Values estimated by a neural network for known or invented materials (not first-principles results):

Task: estimate the ML-r²SCAN result for Ba2NdAsO6 (P21).
Answer: energy separation between the two lowest conduction bands 0.4 eV